Read every value below as a machine-learned estimate of what the stated method would give, not as a calculation or measurement. Some random noise has been added.

Modelling B occupying one Si site at the plane of contact between Rh2Si and Si(111) (remark: an idealized interface) with ML-r2SCAN, one finds that the segregation energy (dopant energy at the best interface site minus that inside the semiconductor) is -0.3 eV.
The table lists the ML-HSE06 neutral-interstitial binding energy for Ge containing an extra Nb atom between lattice sites attached to a vacancy whose nearest neighbours include four As as 1.5 eV.
For an interstitial Zn atom placed at the Tl (hcp)-on-Ge(111) interface (remark: an idealized interface), the interfacial segregation energy expected from ML-r2SCAN is -1.8 eV.
Entry for the Cu(001)/anti-anatase-type Mo2N(001) interface after the addition of Mg at 8.9 atoms per nm² (remark: not checked against measurements): ML-r2SCAN relaxed work of separation (impurity left on the energetically preferred surface) = 2.1 J/m2.
Applied to the C-on-Zn substitution adjacent to one Au atom in an interstitial position in zinc-blende ZnSe, ML-HSE06 gives the complex binding energy (sum of the two neutral formation energies minus that of the neutral pair) as 2.5 eV.
The short answer is that the ML-HSE06 defect-pair binding energy for the nearest-neighbour pair of an interstitial Ta atom and vanadium at an interstitial site in crystalline InGaZnO4, with Ga and Zn ordered in rows (remark: all defects neutral) is 0.4 eV.
For the interstitial-to-cluster binding energy of one H atom in an interstitial position attached to the Be3V complex in germanium (remark: all defects neutral), ML-HSE06 yields 2.4 eV.
In ML-r2SCAN, the segregation energy per atom (most stable interface position minus a position inside the semiconductor) associated with a single Nb interstitial at the plane of contact between V3Ge and Si(110) (remark: an idealized interface) is -2.6 eV.
Result for one Te atom in place of a host O atom as a nearest neighbour of one Pd atom in place of a host Sn atom in litharge-type SnO, ML-HSE06 level, neutral-pair binding energy (positive when the pair is more stable than its separate neutral parts): about 1.4 eV.
For the S interstitial attached to the vacancy-dopant cluster Bi2V in silicon (remark: all defects neutral), ML-HSE06 gives the stepwise interstitial binding energy as 2.9 eV.
In the case of the nearest-neighbour pair of the La_Ga substitutional defect and H substituting for Sb in zinc-blende GaSb, the neutral binding energy (referenced to the two isolated neutral defects, positive if pairing is favoured) from ML-HSE06 is 2.3 eV.
The predicted neutral complex binding energy for the nearest-neighbour pair of a single Co interstitial and Br at a site normally held by Si in silicon, using ML-HSE06, is about 1.60 eV.
The ML-r2SCAN number for the relaxed separation energy per unit area of NiAl(110) on Co2Si-type Ni2Si(210) with 4.8e14 atoms/cm² of B between them (remark: not checked against measurements) is 2.7 J/m².
This section concerns Mo(110) on tetragonal zirconia-type HfO2(001) with an amount of P equivalent to 1/3 ML between them (remark: this method failed a lab check: a work of adhesion's change between two substrates), whose relaxed work of separation (cost per unit area of detaching the film, with the impurity on the more favourable face) in ML-r2SCAN+rVV10 is about 0.7 J/m2.
Density functional theory with ML-r2SCAN puts the solute segregation energy (energy with the dopant at its preferred interface site less that with it in the semiconductor) for one Cu atom in an interstitial position at the plane of contact between NbIr (relaxed from COD 2310164) and Si(001) (remark: an idealized interface) at -1.1 eV.
The ML-r2SCAN result for the segregation energy (final minus initial energy as the dopant leaves the semiconductor interior for the best interface site) of a substitutional Te atom at the interface of Yb3Ge5 (AlB2 type with ordered vacancies) on Ge(111) (remark: an idealized interface) is -1.80 eV.
The short answer is that the ML-HSE06 binding energy (neutral pair relative to its separate neutral parts, positive if bound) for one H atom in an interstitial position immediately neighbouring interstitial Au in wurtzite ZnO is about 1.7 eV.
